At the ML-r2SCAN shifted to the HSE06 gap level, AlSrH5 (No. 57) shows a birefringence Δn at long wavelengths of 0.04.

At the ML-r2SCAN shifted to the HSE06 gap level, CrO3 (No. 191) shows a birefringence Δn at long wavelengths of 0.19.

According to ML-r2SCAN shifted to the HSE06 gap, WScO4Br (No. 12) has a birefringence Δn at long wavelengths of 0.09.

According to ML-r2SCAN+rVV10 shifted to the HSE06 gap, ScK3Sb2 (No. 72) has a birefringence Δn at long wavelengths of 0.17.

According to ML-r2SCAN+U shifted to the HSE06 gap, FeLiF3 (No. 62) has a birefringence Δn at long wavelengths of 0.008.

According to ML-r2SCAN shifted to the HSE06 gap, Cd2Na2AgF7 (No. 139) has a birefringence Δn at long wavelengths of 0.005.

According to ML-r2SCAN shifted to the HSE06 gap, TiAc2P2N6 (No. 166) has a birefringence Δn at long wavelengths of 0.09.

According to ML-r2SCAN+rVV10 shifted to the HSE06 gap, B16H16CuN2O10 (No. 2) has a birefringence Δn at long wavelengths of 0.12.

According to ML-r2SCAN shifted to the HSE06 gap, RaNaH3 (No. 8) has a birefringence Δn at long wavelengths of 0.016.

At the ML-r2SCAN shifted to the HSE06 gap level, HgAs5 (No. 4) shows a birefringence Δn at long wavelengths of 0.25.

At the ML-r2SCAN+rVV10 shifted to the HSE06 gap level, Li2TeBr6 (No. 148) shows a birefringence Δn at long wavelengths of 0.04.

At the ML-r2SCAN shifted to the HSE06 gap level, ZnSrOSe (No. 63) shows a birefringence Δn at long wavelengths of 0.15.

According to ML-r2SCAN+U shifted to the HSE06 gap, Mo2LaF11 (No. 72) has a birefringence Δn at long wavelengths of 0.03.

According to ML-r2SCAN+rVV10 shifted to the HSE06 gap, Bi2OS2 (Ibam) has a birefringence Δn at long wavelengths of 0.5.

According to ML-r2SCAN+U shifted to the HSE06 gap, Mg3TeSe6 (No. 148) has a birefringence Δn at long wavelengths of 0.13.

According to ML-r2SCAN+rVV10 shifted to the HSE06 gap, Ga2BaF10 (No. 19) has a birefringence Δn at long wavelengths of 0.10.